Cu vacancy in CuP2 (P21/c) (in the growth that favours it most) was studied in ML-r2SCAN with HSE06 band edges (remark: further charges may be stable), where its formation energy (EF = Eg/2) equals 0.27 eV.